Estimates, from a fitted model

Table. ML-estimated hardness [GPa].
Ta$_{0.86}$Re$_{0.14}$ [Im-3m]: 4.04
CeLi: 0.500
Ag$_{0.05}$As$_{1.71}$P$_{0.19}$O$_{2.9}$: 2.46
Cr$_3$Se: 5.2
HfLuSn: 3.30
CeB2: 12.9
In1.7723Al0.3127S3: 2.70
K$_2$Mn$_{0.99}$Ca$_{0.01}$Se$_2$O$_6$ [R-3m]: 1.73
FeYbCuO3: 6.1
CuTa$_3$: 7.8
CN1.197As0.133: 3.68
P$_6$Y [Pm-3m]: 6.2
Pr2Ru3B6: 14.7
DyMn4Ir2: 6.0
Sr$_{0.0352}$Mn$_{0.6678}$Fe$_{0.247}$Ni$_{0.05}$: 6.4
Hf$_{0.66}$Zr$_{0.34}$B$_2$: 19.9
EuNaAgS3: 1.53
Nd2Ge2Se7: 2.47
Ti0.82Ta0.1Zn0.75Al0.33 [P4/mmm]: 4.44
Os2Mo3: 8.7
Cu6Ge5: 5.7
BMoSn: 8.3
V9Pd: 5.3
Ce$_{10}$Te$_{19}$: 1.77
Ta$_{0.21}$V$_{0.79}$C: 31.5
GeRu0.324Rh0.756: 5.3
FeZnCuPt: 2.99
CrMnNa$_3$S$_8$: 1.60
Eu$_{0.99}$Rh$_{0.01}$: 0.179